Estimates, from a fitted model

ML-estimated effective mass of electrons [m0]:
BBr: 0.80
Ca2.94Sr0.06N2: 0.330
Cs2O10Se2W: 1.30
iron(III) sulfide: 1.71
CaNd2O5Pt: 1.01
Cu(GaS2)2 [I-4]: 0.388
Cd3Ge2S7: 0.248
Zn3.49Mg0.51Se4: 0.151
Al3Ca4In3P8Te: 0.50
Cd0.7Zn0.75In1.1Sn0.45O4: 0.208
CdFe2S4: 2.88
Na7NbAs4: 1.20
CdF4Rb2: 0.62
Li2Ni0.02Cr0.98S4: 1.79
iridium(III) iodide: 1.12
O6RhScTe: 1.58
BrCl: 2.18
LiTa0.2Nb0.8O3: 2.01
Rb4HoSe10S: 0.64
BeGa5Na9S13: 0.407
As3InP2SiSr4: 0.329
BiFTe: 0.227
Li4Na3NbO21V6: 10.1
RuSe1.84O0.16: 0.371